ML-r2SCAN+rVV10 with HSE06 band edges predicts that N replacing Se in Ag2CdSiTeSe3 (Cm) (remark: further charges may be stable) has a transition level above valence band (0/-1) of 0.08 eV.
ML-HSE gives Mo replacing Th in ThNH (P4/nmm) (remark: further charges may be stable) a transition level above valence band (0/-1) of 1.95 eV.
ML-r2SCAN+rVV10 with HSE06 band edges gives Mg replacing Tb in CsTbZnSe3 (Cmcm) (remark: further charges may be stable; 4f levels left out) a transition level above valence band (0/-1) of 0.58 eV.
ML-r2SCAN+rVV10 with HSE06 band edges gives Li replacing Zn in Ag2ZnSnTe4 (I-4) (remark: further charges may be stable) a transition level above valence band (0/-1) of 0.04 eV.
ML-r2SCAN with HSE06 band edges gives Ge replacing P in ZnP2 (P2_1/c) (remark: further charges may be stable) a transition level above valence band (0/-1) of 0.87 eV.
ML-r2SCAN with HSE06 band edges predicts that a S-on-Cd antisite defect in Cd4BeS5 (I-4m2) (remark: further charges may be stable) has a transition level above valence band (0/-1) of 1.77 eV.
ML-HSE predicts that Si replacing Ge in Sr2GeO4 (P2_1/c) (remark: further charges may be stable) has a transition level above valence band (0/-1) of 5.30 eV.
ML-r2SCAN with HSE06 band edges gives Tc replacing Mg in Li4Ca2MgSi2N6 (C2/m) (remark: further charges may be stable) a transition level above valence band (0/-1) of 4.08 eV.